Estimates for ideal, clean interfaces

Pm-3m MgAg(100) on Pnnm CaBr2(110) by ML-estimated r²SCAN+rVV10 (remark: this method failed a lab check: work of separation) -> W_sep 0.3 J/m2